Surrogate-model predictions

{"formula": "SiC", "sg": "F-43m", "case": "I migration by the interstitial mechanism, 3C, charge -1", "xc": "ML-predicted DFT-HSE06", "migration barrier [eV]": 2.16}